Estimates, from a fitted model

For each compound: ML-estimated band gap [eV]; ML-estimated Debye temperature [K]
LiGd5S8: 2.57 280
CsEuSe4: 1.36 156
Cs2I6O18Se [R-3, no. 148]: 3.64 193
BiDyTe8V2: 0.11 163
W0.8V0.2Se2: 1.02 228
La1.22B0.78S3: 2.95 301
InCu0.46Ag0.54Te2: 0.91 174
Rb2Hg2S3: 2.66 137
Cu2CdGeS0.16Se3.84 [I-42m, no. 121]: 1.26 235
Li0.2Ag0.8Cl: 3.45 158
CdGa0.02In1.98Se4: 1.69 185
Cu3O22Sb6Sc4Se2: 2.36 421
Ga(BrO3)3: 4.85 262
MoSe1.86Te0.14: 1.43 255
Cl8Hg2PtRb2: 2.77 130
Ga0.52Sn0.48Te [Fm-3m, no. 225]: 0.48 188
Pr0.91Y0.09GaSe3: 1.72 230
Hg3CdSe3.97S0.03: 0.48 154
CsVBaO4: 3.88 246
P2Se5Sr2: 2.05 204
ErFH2O2 [P21/m, no. 11]: 6.63 403
In0.95As0.05PS4 [I-4]: 3.23 229
Li0.18Ag0.82InTe2: 0.96 158
Cs0.98K0.02RhO2: 1.63 216